ML-HSE06 hybrid DFT gives SnBi$_2$Te$_4$ in Cccm an estimated band gap of 0.58 eV.
ML-r²SCAN+rVV10 gives neutral Vac$_{Ba}$ in Cr$_2$Ba$_4$O in I4$_1$/amd (under barium-rich conditions) a formation energy of 1.20 eV.
ML-r2SCAN meta-GGA gives Cu$_2$AgMg in P4/mmm a formation energy of -0.01 eV per atom.
ML-r2SCAN meta-GGA gives a Rh$_2$Ni$_{13}$(001) slab in P$\bar{1}$ a work function of 4.69 eV.
ML-r2SCAN meta-GGA predicts that a BiGa$_{12}$Zn$_6$Mg$_6$P$_{23}$(1$\bar{2}$0) slab in P1 has a surface energy of 0.77 J/m².
ML-r²SCAN+rVV10 predicts that a Co$_3$Rb$_2$Cs$_4$Se$_2$S$_4$(010) slab in Ibam has an ionization energy of 1.92 eV.
ML-r²SCAN+rVV10 predicts that SrAg2Se2 in C222 has a formation energy of -0.97 eV per atom.
ML-r²SCAN on a learned potential's paths predicts that migration of the La vacancy in Ti$_3$Mg$_5$Hf$_2$Y$_2$La$_3$N$_{15}$ in P$\bar{1}$ (ion charge: 3, path: the easiest) has a migration barrier of 2.74 eV.
ML-r²SCAN+rVV10 gives an InBiO$_2$(01$\bar{1}$2) slab in R$\bar{3}$m a work function of 3.87 eV.
ML-r2SCAN meta-GGA predicts that FeTi$_2$SeSb$_2$ in P$\bar{4}$m2 has a formation energy of -0.56 eV per atom.
ML-r²SCAN on a learned potential's paths predicts that Se interstitial migration in PtBi$_8$Se$_8$ in Fm$\bar{3}$m (path: the easiest) has a migration barrier of 0.52 eV.
ML-r2SCAN meta-GGA gives Ta4O in P2/c a formation energy of -0.86 eV per atom.